{"formula": "Al3Ga2Bi5S15", "sg": "C2/m, no. 12", "xc": "ML-r2SCAN+rVV10", "remark": "without LO-TO splitting", "highest Γ-point phonon frequency [cm-1]": 488}
{"formula": "Y16Hf15TiO56", "sg": "R-3m, no. 166", "xc": "ML-r²SCAN", "electron effective mass m* [m_e]": 2.40}
{"formula": "Ca4TaNbO9", "sg": "R3, no. 146", "case": "S_O defect", "xc": "ML-HSE06", "remark": "further charges may be stable", "charge-state transition level (+/0) referenced to the VBM [eV]": 1.72}
{"formula": "SrZrO3–SrTixGe1−xO3 (x = 0.75) heterointerface, strained to Sr0.5Pb0.5ZrO3 (001)", "xc": "an ML model of a dielectric-dependent hybrid + SOC", "remark": "this method failed a lab check", "VBO (SrZrO3 relative to SrTi0.75Ge0.25O3) [eV]": -0.90}
{"formula": "ErAsTe", "sg": "Pnma, no. 62", "xc": "ML-r²SCAN", "electron effective mass m* [m_e]": 0.214}
{"formula": "amorphous S84As11Te5", "xc": "ML-HSE06", "remark": "a learned potential made the glass", "predicted E_gap (excl. tail states) [eV]": 2.69}
{"formula": "LuCo3B4", "sg": "Pmm2, no. 25", "xc": "ML-r²SCAN", "electrical resistivity at 300 K [uOhm cm]": 37.7}
{"formula": "BaAl", "sg": "Cmcm, no. 63", "xc": "ML-PBEsol", "rigidity modulus [GPa]": 14.1}